tetragonal CuInSe2(101)/trigonal SrSb2O6(11-20) interface | ML-r2SCAN+rVV10 with HSE06 band edges | valence band offset (CuInSe2 relative to SrSb2O6): 3.33 eV
Pm-3m KTaO3(100) on Cmcm Sr2Ta2O7(010), fit 2 | ML-r2SCAN+rVV10 with HSE06 band edges | valence band offset (KTaO3 relative to Sr2Ta2O7): 0.57 eV
rhombohedral ZnTiO3(0001)/cubic PbSe(100) interface | ML-r2SCAN+rVV10 with HSE06 band edges | valence band offset (ZnTiO3 relative to PbSe): -2.72 eV
α-GaGeTe(0001)/t-HfO2(001) interface | ML-r2SCAN+rVV10 with HSE06 band edges | valence band offset (GaGeTe relative to HfO2): 4.20 eV
cubic NaCl(100)/rhombohedral GeSb2Te4(0001) interface, coincidence cell 2 | ML-r2SCAN+rVV10 with HSE06 band edges | valence band offset (NaCl relative to GeSb2Te4): -2.95 eV
B1 KF(100)/cubic C(100) interface, coincidence cell 2 | ML-r2SCAN+rVV10 with HSE06 band edges | valence band offset (KF relative to C): -1.29 eV
orthorhombic BaMgF4(010)/cubic ZrO2(110) interface | ML-r2SCAN+rVV10 with HSE06 band edges | valence band offset (BaMgF4 relative to ZrO2): -3.59 eV
Pna21 CdP2(100) on F-43m YNiSb(110) | ML-r2SCAN+rVV10 with HSE06 band edges | valence band offset (CdP2 relative to YNiSb): -1.00 eV
chalcopyrite AgInTe2(001)/cubic TiPtSn(110) interface | ML-r2SCAN+rVV10 with HSE06 band edges | valence band offset (AgInTe2 relative to TiPtSn): -0.03 eV
cubic GaP(110)/rhombohedral NaScO2(10-14) interface | ML-r2SCAN+rVV10 with HSE06 band edges | valence band offset (GaP relative to NaScO2): 2.06 eV
P-3m1 MgBr2(0001) on P4/nmm LiOH(001) | ML-r2SCAN+rVV10 with HSE06 band edges | valence band offset (MgBr2 relative to LiOH): -1.72 eV
cubic K2O(111)/scheelite-type CaWO4(101) interface | ML-r2SCAN+rVV10 with HSE06 band edges | valence band offset (K2O relative to CaWO4): 2.72 eV